Values estimated by a neural network for known or invented materials (not first-principles results):

With ML-HSE, we obtain for MgNi₂F₆ (P-31m, No. 162) a predicted smallest valence-to-conduction band separation at the same k-point of 6.6 eV.
With ML-r²SCAN+U, we obtain for Mo₂O₃(PO₄)₂ (R-3m, No. 166) a predicted smallest valence-to-conduction band separation at the same k-point of 2.4 eV.
Calculations on K₂Na₃TlCl₆ (C2/m, No. 12) with ML-r²SCAN+rVV10 yield a predicted smallest valence-to-conduction band separation at the same k-point of 4.4 eV.
Calculations on YInPtS4 (C2/m) with ML-r²SCAN+rVV10 yield a predicted smallest valence-to-conduction band separation at the same k-point of 1.2 eV.
With ML-HSE, we obtain for Ta₂NiO₄Se₂ (P-1, No. 2) a predicted smallest valence-to-conduction band separation at the same k-point of 1.5 eV.
With ML-r²SCAN, we obtain for Rb₂NaCrH₆ (Fm-3m, No. 225) a predicted smallest valence-to-conduction band separation at the same k-point of 3.3 eV.
Calculations on ordered Cd₀.₅Zn₀.₅S (Pnma, No. 62) with ML-HSE yield a predicted smallest valence-to-conduction band separation at the same k-point of 2.6 eV.
Calculations on MgZnS2 (R3m) with ML-HSE06+D3 yield a predicted smallest valence-to-conduction band separation at the same k-point of 3.7 eV.
With ML-HSE, we obtain for Li₅BO₄ (P1, No. 1) a predicted smallest valence-to-conduction band separation at the same k-point of 7.2 eV.
Calculations on MgMn₄O₄F₆ (P1, No. 1) with ML-r²SCAN+U+rVV10 yield a predicted smallest valence-to-conduction band separation at the same k-point of 1.7 eV.
Calculations on Ca₄Ni₄TaS₃(PS₄)(P₂S₇)₃ (P1, No. 1) with ML-r²SCAN+U yield a predicted smallest valence-to-conduction band separation at the same k-point of 1.3 eV.
With ML-HSE, we obtain for CeTlF6 (Fm-3m) a predicted smallest valence-to-conduction band separation at the same k-point of 2.6 eV.